| Compound | Space group | System | Theory | Surface energy [J/m2] |
|---|---|---|---|---|
| triclinic O<sub>2</sub>Pt<sub>3</sub>Ta<sub>2</sub>Ti<sub>9</sub>V<sub>2</sub> | P-1 | (001)-oriented surface | ML-r2SCAN | 2.31 |